Output of a DFT surrogate for known or invented materials (not first-principles results):

ML-r2SCAN+rVV10 with HSE06 band edges run on ordered Mg0.5Cd0.5Te (space group Pmc21, no. 26), substitutional F impurity at the Te site, growth conditions most conducive to defect formation (remark: further charges may be stable) finished: defect formation energy at mid-gap = 1.72 eV
ML-r2SCAN with HSE06 band edges run on Sn2O(SO4) (space group P-421c), Li on Sn's site, in the growth that favours it most (remark: further charges may be stable) finished: defect formation energy at mid-gap = -0.28 eV